Estimated by a model fitted to DFT

## carbon in Fd-3m, no. 227, complex formed by an interstitial iron atom and a substitutional sulfur impurity
ML-hybrid DFT (HSE06) results
remark: shallow levels aren't counted
(0/1-) charge transition level above the VBM: 4.6 eV

## quartz (silicon(IV) oxide) in P3_221, no. 154, complex formed by a fluorine dopant on an oxygen site and a beryllium dopant on a silicon site
ML-hybrid DFT (HSE06) results
remark: shallow levels aren't counted
(0/1-) charge transition level above the VBM: 1.52 eV